Machine-learning estimates for possibly hypothetical materials (not simulated directly):

[ML-RPBE] (0001) Tb2AlIr3 surface [R-3m, no. 166]: energy of oxygen adsorption with the revised Perdew–Burke–Ernzerhof (RPBE) functional = -1.0 eV
[ML-r2SCAN] Al4InGaSb6 [P-6]: electronic part of the relative permittivity (εel) = 12
[ML-r2SCAN] Ba3LaRhIr2In2 [Amm2, no. 38]: shear modulus G = 18 GPa
[ML-r2SCAN] FePd6Zn5 [C2/m], (311) surface: surface energy γ = 1.4 J/m²